Compound, Space group, Theory, Hole DOS effective mass [m0]
CsLiSO3·2H2O, Cm, ML-r²SCAN, 10.0
Ca2SnO2Se2, C2/m, ML-r²SCAN, 1.49
BiFeTeO6, P-31c, ML-r2SCAN+U, 1.27
Ca4Cr3Ge2Se6O26, P2_1/c, ML-r2SCAN+rVV10, 12.0
Na3Pb2VS6, C2/m, ML-r²SCAN, 1.65
Pb2UCl8, R-3, ML-r2SCAN+rVV10, 10.1
K2PuS3, P2_1/m, ML-r2SCAN+rVV10, 2.82
Rb4Te3SeO4F12, Pc, ML-r²SCAN, 12.2